Properties predicted by machine learning for possibly hypothetical materials (not simulated directly).

Al5HfGa4 (P4/mmm) by ML-r2SCAN meta-GGA => DOS at EF with SOC 0.383 per eV per atom
Dy2Re3Co5 (P4/mnc) by ML-r2SCAN meta-GGA => DOS at EF with SOC 0.66 per eV per atom
HfTiSi3 (Cmcm) by ML-r2SCAN meta-GGA => DOS at EF with SOC 0.248 per eV per atom
Pb6Sb2BiAu3 (C2/m) by ML-r²SCAN+rVV10 => DOS at EF with SOC 0.398 per eV per atom